Estimates, from a fitted model

Table. ML-estimated melting point [K].
TaC0.98N0.02 is 4065
zinc bismuth oxide (ZnBi2O4) is 1150
NaRh is 1034
lithium gallium yttrium selenide (Li0.32Ga1.88Y0.12Se3) is 1240
rhodium bromide (RhBr3) is 730
Ce26Co8In9 intermetallic is 945
NaSeCO is 606
Ga5ClO7 is 1881
SiCl3F is 246
Ti2H2S3 is 1243
NdBN2 is 1927
W11Ag intermetallic is 2857
ZnRb2GeS4 is 1091
In2SnSe3I is 929
Ag3SAuICl3 is 642
Ga0.9As1.1Te0.3 is 1110